Task: estimate the ML-r2SCAN + SOC result for CaTaPO<sub>6</sub> (P-31c).
Answer: conduction band spin splitting parameter α<sub>c</sub> 0.000 eV Å

Q: What does ML-r²SCAN give for Ga<sub>6</sub>Ag<sub>5</sub>In (Immm)?
A: The lowest-energy plasmon is 12 eV.

Task: estimate the ML-r2SCAN+rVV10 result for Ba5La9 (Fdd2).
Answer: elastic stiffness constant C<sub>44</sub> 10 GPa

Task: estimate the ML-r2SCAN+rVV10 result for RuBrF<sub>3</sub> (Cmmm).
Answer: longitudinal wave speed c<sub>L</sub> 3.2 km s⁻¹

Q: What does ML-r²SCAN give for NLaNi<sub>4</sub>Si<sub>4</sub> (Cmmm)?
A: The mass density is 6.1 g/cc.

Q: What does ML-r²SCAN give for K2CaP4O12 (P4/nbm)?
A: The vibrational free energy F<sub>vib</sub> at T = 100 K is 89 meV/atom.

Task: estimate the ML-HSE result for the point defect Nb<sub>Hf</sub> in KHfF<sub>5</sub> (Cmce) (remark: further charges may be stable).
Answer: E<sub>c</sub> − ε(0/−) 2.1 eV

Task: estimate the ML-r²SCAN result for AgInSeS (Cc) (at 300 K).
Answer: percentage contribution of four-phonon processes to the scattering of heat-carrying phonons 38